# Estimates from a network trained on simulations for materials that may not exist

| Formula | Space group | System | Theory | Result |
|---|---|---|---|---|
| YTaSi4MoN10 | I222 | - | ML-r²SCAN | estimated band gap volume deformation potential -1.13 eV |
| Fe3Pd2Ru | P2_1 | - | ML-r²SCAN | volume per atom 13.6 Å³ per atom |
| RbAgZn2O3 | P4_2/mnm | at 300 K | ML-r²SCAN | lattice thermal conductivity of a polycrystal with 100 nm grains 1.80 W/m·K |
| YTeN3 | C2/c | - | ML-r²SCAN | hole Fröhlich coupling constant 1.53 |